triclinic Cs3 Ge1 H2 N1 O3 (P-1), (010) facet, from the bulk band edges by ML-HSE06 → ionization energy 4.03 eV
trigonal Al1 As1 Si1 (P3m1), Zn replacing Si by ML-DD-RSH-CAM (remark: further charges may be stable) → transition level above valence band (0/-1) 0.35 eV